1. LaZn2NiGe2Pt2Au6 [Pmc2_1]: ML-r²SCAN plasma frequency ω_p 3.76 eV
2. Fr2Pu3S6 [C2/m]: ML-r2SCAN+rVV10 plasma frequency ω_p 0.47 eV
3. Sr3Pt4Ga7 [C2/m]: ML-r²SCAN plasma frequency ω_p 3.66 eV
4. V5Ge2B [I4/mcm]: ML-r²SCAN plasma frequency ω_p 2.45 eV
5. LaRuCo2Al4 [R-3m]: ML-r²SCAN plasma frequency ω_p 3.06 eV
6. W4Cr5 [I4/mmm]: ML-r²SCAN plasma frequency ω_p 3.54 eV
7. Ta6NSn3 [P2_1/c]: ML-r²SCAN plasma frequency ω_p 2.49 eV
8. W3S4 [R-3]: ML-r²SCAN plasma frequency ω_p 1.48 eV
9. Ni5CuBi12 [C2/m]: ML-r2SCAN+rVV10 plasma frequency ω_p 3.55 eV
10. AgGa5 [Cmmm]: ML-r²SCAN plasma frequency ω_p 9.48 eV
11. BaYAl3InPd2Pt2 [P-4m2]: ML-r²SCAN plasma frequency ω_p 4.39 eV
12. Zr4MoIr3 [I4/mmm]: ML-r²SCAN plasma frequency ω_p 4.15 eV
13. CaLa7Sn28Sb4Rh8 [P-3m1]: ML-r²SCAN plasma frequency ω_p 2.14 eV
14. SrCa2Ta6 [P6/mmm]: ML-r²SCAN plasma frequency ω_p 3.28 eV
15. Hf3Zn11 [Immm]: ML-r²SCAN plasma frequency ω_p 3.82 eV
16. SrCaAl3 [Cmcm]: ML-r²SCAN plasma frequency ω_p 3.24 eV